a Zn3Sn gate electrode on a-Al2O3 was studied in ML-DFT-r2SCAN (remark: a learned potential made the glass; this method failed a lab check), where its gate electrode EWF equals 4.0 eV.

an AuNi gate electrode on a-HfSiO4 was studied in ML-DFT-r2SCAN (remark: a learned potential made the glass; this method failed a lab check), where its gate electrode EWF equals 4.9 eV.

Within ML-DFT-r2SCAN, a largely disordered AuY gate electrode on a-HfO2 (remark: a learned potential made the glass; this method failed a lab check) is found to have a gate electrode EWF of 3.4 eV.

a largely disordered NiZr gate electrode on a-HfSiO4 was studied in ML-DFT-r2SCAN (remark: a learned potential made the glass; this method failed a lab check), where its gate electrode EWF equals 3.9 eV.

a crystalline Pd3Zr gate electrode on a-ZrO2 was studied in ML-DFT-r2SCAN (remark: a learned potential made the glass; this method failed a lab check), where its gate electrode EWF equals 4.0 eV.

a crystalline HfTaN2 gate electrode on a-HfO2, with 2 interfacial O atoms per nm² was studied in ML-DFT-r2SCAN (remark: a learned potential made the glass; this method failed a lab check), where its gate electrode EWF equals 4.5 eV.

Within ML-DFT-r2SCAN, a largely disordered NiRh gate electrode on a-Al2O3 (remark: a learned potential made the glass; this method failed a lab check) is found to have a gate electrode EWF of 4.9 eV.

Within ML-DFT-r2SCAN, a Sc3Ir gate electrode on a-ZrO2 (remark: a learned potential made the glass; this method failed a lab check) is found to have a gate electrode EWF of 3.6 eV.

Within ML-DFT-r2SCAN, a NbZr gate electrode on a-SiO2 (remark: a learned potential made the glass; this method failed a lab check) is found to have a gate electrode EWF of 3.7 eV.

Within ML-DFT-r2SCAN, a LaBa gate electrode on a-HfO2, with 7 interfacial O atoms per nm² (remark: a learned potential made the glass; this method failed a lab check) is found to have a gate electrode EWF of 3.3 eV.

Within ML-DFT-r2SCAN, a crystalline TaZrC2 gate electrode on a-HfO2, with 2 interfacial O atoms per nm² (remark: a learned potential made the glass; this method failed a lab check) is found to have a gate electrode EWF of 5.0 eV.

a crystalline TiYC2 gate electrode on a-ZrO2, with 7 interfacial O atoms per nm² was studied in ML-DFT-r2SCAN (remark: a learned potential made the glass; this method failed a lab check), where its gate electrode EWF equals 3.8 eV.

Within ML-DFT-r2SCAN, Pd3Ir on amorphous ZrO2 with 7 O/nm² between them (remark: a learned potential made the glass; this method failed a lab check) is found to have a gate electrode EWF of 6.0 eV.

a crystalline Nb3Au gate electrode on a-Al2O3, with 7 interfacial O atoms per nm² was studied in ML-DFT-r2SCAN (remark: a learned potential made the glass; this method failed a lab check), where its gate electrode EWF equals 4.3 eV.

Within ML-DFT-r2SCAN, a crystalline Al3Ta gate electrode on a-Al2O3, with 4.5 interfacial O atoms per nm² (remark: a learned potential made the glass; this method failed a lab check) is found to have a gate electrode EWF of 3.6 eV.

a VTi gate electrode on a-Al2O3 was studied in ML-DFT-r2SCAN (remark: a learned potential made the glass; this method failed a lab check), where its gate electrode EWF equals 3.7 eV.